Surrogate-model predictions

When the 1NN complex of O at an interstitial site with the Ca_Al substitutional defect in corundum (Al2O3) is calculated with ML-estimated HSE06, the complex binding energy with E_F at the conduction band's bottom is -0.12 eV.
When Cu at an interstitial site as a nearest neighbour of the Ni_i defect in monoclinic HfO2 is calculated with estimated HSE06 (remark: shallow levels aren't counted), the ε(+5/+4) above the valence band maximum is 0.64 eV.
We ran ML-HSE06 on Sn at a site normally held by Si paired with a single Mg atom replacing Si at nearest-neighbour distance in 4H-SiC and found that its neutral complex dissociation energy is 0.01 eV.
We ran surrogate HSE06 on a vacancy of O next to interstitial Cl in rutile (TiO2) and found that its binding energy (positive if they attract) (between neutral defects) is 0.93 eV.
We ran ML-estimated HSE06 on the nearest-neighbour pair of N occupying one O site and Mg at a site normally held by Ge in alpha-quartz GeO2 in P3121 (remark: shallow levels aren't counted) and found that its E(+2/+1) − E_VBM is 1.75 eV.
We ran surrogate HSE06 on a single N atom replacing Si with the Cr interstitial as its nearest neighbour in silicon and found that its pair binding energy at total charge +1 is 1.19 eV.
We ran ML-HSE06 on the B_Al-Si_N pair in w-AlN and found that its binding energy (attraction positive) for B_Al(0) + Si_N(+3) → B_Al–Si_N(+3) is 2.79 eV.
When the Co interstitial with charge +1 in Sc2O3 (bixbyite) is calculated with ML-predicted HSE06, the rate-limiting migration barrier is 1.35 eV.